According to ML-r²SCAN+rVV10, the lead(100)/single-layer α-In2Se3 (tetrahedral indium down) junction has an unrelaxed work of separation W_sep of 0.28 J/m2. According to ML-DFT-HSE06, F on S's site in PtS2 [R-3m] (remark: further charges may be stable) has a (+/0) charge transition level above the VBM of 1.00 eV. According to ML-r²SCAN with HSE06 band edges, N substituting for O in GaGeO3 [P-31m, #162] (Δμ at the growth limit of lowest defect ΔH_f) (remark: further charges may be stable) has a formation energy (E_F = E_g/2) of 2.82 eV. At the ML model of a learned potential level, non-crystalline Ge0.64Te0.36 shows a ρ_mass of 5.19 g/cm^3. According to ML-r²SCAN+rVV10, La2SiP2O2 [Ibam, #72] has an estimated band gap of 0.74 eV. According to ML-DFT-r2SCAN, Tl solute in Cu at 500 K has a GB segregation free energy of -0.75 eV. According to ML-r²SCAN+rVV10, non-crystalline Al0.44Si0.26Mg0.23K0.07O1.445 (remark: a learned potential made the glass) has an E of 96 GPa. At the ML-DFT-r2SCAN level, a (111)-oriented niobium subcarbide surface [Pbcn, #60] shows a surface energy per unit area of 2.88 J/m2.